{"formula": "a-Pb0.76W0.24O1.48", "xc": "ML-r2SCAN meta-GGA", "remark": "a learned potential made the glass", "static dielectric constant ε0": 20.7}